Learned estimates of DFT results (not simulated directly):

compound, theory, ideal work of separation (unrelaxed) [J/m²]
Au(111) contact to 1L SnO, ML-r2SCAN+rVV10, 1.12
monolayer WSSe (Se side down) on Ir(111), ML-r2SCAN+rVV10, 0.98